Estimates, from a fitted model

ML-estimated thermal conductivity κ [W/(m K)]:
Zr0.64Y0.36O1.926 | 2.86
NdGa2SbAs2 | 2.00
Mg2Ge0.22Si0.78 | 4.06
monoclinic Rb3InAs2 (#14) | 0.89
trigonal Mn3Sn2Te6 (#163) | 1.15
Ba0.85Li2Zn0.15GeS4 | 1.77
Eu5Al2Sb6 | 1.25
Tl9Zn2As3Se2S9 | 0.368